Task: estimate the ML-r2SCAN+rVV10 result for bismuth telluride (Bi2Te3) (R-3m, no. 166).
Answer: mean linear thermal expansion at 300 K 13 ppm/K

Task: estimate the ML-r2SCAN, quasi-harmonic to first order result for BaAs2O6 (P-31m, no. 162).
Answer: mean linear thermal expansion at 300 K by r2SCAN 6 10⁻⁶/K

Task: estimate the ML-r²SCAN result for Hf2Ta2Co9N8 (C2/m).
Answer: mean linear thermal expansion at 300 K 7 ppm/K

Task: estimate the ML-r2SCAN, quasi-harmonic to first order result for HfB4O8 (C2/c, no. 15).
Answer: mean linear thermal expansion at 300 K by r2SCAN 4 10⁻⁶/K

Task: estimate the ML-r2SCAN, quasi-harmonic to first order result for Th4Zr3C6 (P3m1, no. 156).
Answer: mean linear thermal expansion at 300 K by r2SCAN 6 10⁻⁶/K

Q: What does ML-r2SCAN, quasi-harmonic to first order give for MnCoFe (I4mm, no. 107)?
A: The mean linear thermal expansion at 300 K by r2SCAN is 12 10⁻⁶/K.

Q: What does ML-r²SCAN give for AlSb2 (Pnnm, no. 58)?
A: The mean linear thermal expansion at 300 K is 9 ppm/K.

Q: What does ML-r2SCAN, quasi-harmonic to first order give for Sr2Ga2Pb3 (C2/m, no. 12)?
A: The mean linear thermal expansion at 300 K by r2SCAN is 20 10⁻⁶/K.

Task: estimate the ML-r2SCAN, quasi-harmonic to first order result for Y9Sc3Tl4N4 (Pm-3m, no. 221).
Answer: mean linear thermal expansion at 300 K by r2SCAN 10 10⁻⁶/K

Task: estimate the ML-r2SCAN+rVV10, quasi-harmonic to first order result for rubidium monoxide (Rb2O) (Fm-3m, no. 225).
Answer: mean linear thermal expansion at 300 K by r2SCAN 27 10⁻⁶/K

Task: estimate the ML-r2SCAN, quasi-harmonic to first order result for Hf2Zn (P63/mmc, no. 194).
Answer: mean linear thermal expansion at 300 K by r2SCAN 9 10⁻⁶/K

Q: What does ML-r2SCAN, quasi-harmonic to first order give for Y2W3Ga (P63/mmc, no. 194)?
A: The mean linear thermal expansion at 300 K by r2SCAN is 7 10⁻⁶/K.

Q: What does ML-r²SCAN give for Zn2Ga7Ge3 (P63/mmc, no. 194)?
A: The mean linear thermal expansion at 300 K is 19 ppm/K.

Task: estimate the ML-r2SCAN, quasi-harmonic to first order result for Y3TlPt (Pm-3m, no. 221).
Answer: mean linear thermal expansion at 300 K by r2SCAN 11 10⁻⁶/K

Task: estimate the ML-r²SCAN result for Mn3Ge (Pm-3n, no. 223).
Answer: mean linear thermal expansion at 300 K 18 ppm/K

Q: What does ML-r2SCAN, quasi-harmonic to first order give for AcC2 (I4/mmm, no. 139)?
A: The mean linear thermal expansion at 300 K by r2SCAN is 10 10⁻⁶/K.

Task: estimate the ML-r2SCAN, quasi-harmonic to first order result for C14H13N3 (P-1, no. 2).
Answer: mean linear thermal expansion at 300 K by r2SCAN 23 10⁻⁶/K

Q: What does ML-r2SCAN+rVV10, quasi-harmonic to first order give for NaCa2Sc3Cl2O6 (P-1, no. 2)?
A: The mean linear thermal expansion at 300 K by r2SCAN is 13 10⁻⁶/K.

Task: estimate the ML-r2SCAN+rVV10, quasi-harmonic to first order result for CaAg3Ga2 (P6/mmm, no. 191).
Answer: mean linear thermal expansion at 300 K by r2SCAN 19 10⁻⁶/K

Task: estimate the ML-r2SCAN, quasi-harmonic to first order result for SrCd2Ga3Co6N3 (P-62m, no. 189).
Answer: mean linear thermal expansion at 300 K by r2SCAN 12 10⁻⁶/K

Q: What does ML-r2SCAN, quasi-harmonic to first order give for Na3Os5Pb2 (R-3m, no. 166)?
A: The mean linear thermal expansion at 300 K by r2SCAN is 19 10⁻⁶/K.

Task: estimate the ML-r²SCAN result for hydrogen silsesquioxane (H2Si2O3) (P321, no. 150).
Answer: mean linear thermal expansion at 300 K 18 ppm/K

Q: What does ML-r2SCAN, quasi-harmonic to first order give for Y3CTe (Pm-3m, no. 221)?
A: The mean linear thermal expansion at 300 K by r2SCAN is 12 10⁻⁶/K.

Q: What does ML-r2SCAN, quasi-harmonic to first order give for CuZn2WO6 (Pnnm)?
A: The mean linear thermal expansion at 300 K by r2SCAN is 9 10⁻⁶/K.